A fitted model's guesses for possibly hypothetical materials:

* Be₇Ni(100) (No. 225): ML-RPBE adsorption energy of H by RPBE -0.53 eV